Estimates from a network trained on simulations for known or invented materials

- Cs2TeCl6 (100) with a Lu2Ti2O7 (110) overlayer: ML-r2SCAN+rVV10 (remark: this method failed a lab check) ideal work of separation 0.36 J/m^2